Estimates for ideal, clean interfaces

formula; functional; ideal work of separation [J m⁻²]
orthorhombic FeSe2(101) on cubic InP(110); estimated r2SCAN+rVV10; 0.9